These calculated values have been blurred a little, so none is exact

| Compound | Space group | System | Functional | Remark | Result |
|---|---|---|---|---|---|
| germanium | - | B_Ge-P_Ge complex | approximate HSE06 | - | binding energy (attraction positive) for B_Ge(-1) + P_Ge(+1) → B_Ge–P_Ge(0) 0.08 eV |
| diamond cubic Si | - | Al_Si-As_Si complex | approximate HSE06 | - | binding energy evaluated at the valence band's top 0.32 eV |
| 4H-silicon carbide | - | defect pair of a C-on-Si antisite and a vanadium atom occupying a Si lattice site | approximate DFT-HSE06 | - | pair binding energy (isolated defects minus complex) for Fermi level at the conduction band minimum 0.13 eV |
| wurtzite ZnO | - | first-neighbour pair formed by Cl substituting for O and a vacancy on the Zn sublattice | approximate HSE06 | - | ε(0/-1) referenced to the valence band edge 0.82 eV |
| Si2N2O | Cmc21 | V_O defect with a vacant O site as its nearest neighbour | approximate HSE06 | - | binding energy (positive if they attract) (v_O(-1) + v_O(-1) → v_O–v_O(-2)) 0.48 eV |
| α-GaN | - | C occupying one N site immediately neighbouring Ca occupying one Ga site | approximate HSE06 | - | binding energy (attraction positive) for C_N(0) + Ca_Ga(-1) → C_N–Ca_Ga(-1) 0.52 eV |
| HfSiO4 | I41/amd | F interstitial with charge +1, zircon-type | approximate r2SCAN | - | migration barrier (along [1 0 0]) 1.82 eV |
| cubic BN | - | nearest-neighbour pair of a vacancy on the N sublattice and substitutional Be on the B site | approximate HSE06 | Be_B–v_N(-2) has rearranged away from the named sites | transition level below conduction band (-1/-2) 0.32 eV |
| tetragonal SrTiO3 | - | Zn on interstitial sites in charge state +2 | approximate r2SCAN | - | long-range migration barrier (in all three dimensions) 0.95 eV |
| β-Si3N4 | - | carbon atom occupying a silicon site next to a P_Si substitution | approximate HSE06 | C_Si–P_Si(-5) can rearrange into a lower defect; C_Si–P_Si(-5) has rearranged away from the named sites; the host may rearrange around C_Si–P_Si(-5); C_Si–P_Si(-5) may not be converged; some electrons of C_Si–P_Si(-5) may be the host's own; some electrons of P_Si(-3) may be the host's own | fixed-charge binding energy (q = -5) -0.07 eV |
| HfZrO4 | Pc | hydrogen atom at an interstitial site beside a hydrogen atom at an interstitial site, an ordered alloy | approximate HSE06 | - | binding energy for E_F pinned at the host's own trapped hole's level -0.14 eV |
| AlAs | F-43m | migration of interstitial indium, zinc-blende, charge +3 | approximate r2SCAN | - | rate-limiting migration barrier (in all three dimensions) 1.63 eV |
| monoclinic HfO2 | P21/c | Sc-on-Hf substitution immediately neighbouring the Cu interstitial | approximate HSE06 | - | binding energy with pair and constituents neutral 5.33 eV |
| ZnSe | F-43m | H interstitial [+1], zinc-blende | approximate HSE06 | - | migration barrier (in all three dimensions) 0.25 eV |
| quartz (SiO2) | P3221 | first-neighbour pair formed by Sn at a site normally held by Si and the N-on-O substitution | approximate HSE06 | - | binding energy (positive if they attract) (N_O(0) + Sn_Si(0) → N_O–Sn_Si(0)) 0.36 eV |
| α-Al2O3 | - | substitutional C on the Al site and C occupying one O site on neighbouring sites | approximate HSE06 | a level of C_Al–C_O may be missing | binding energy (positive if they attract) (between neutral defects) 5.15 eV |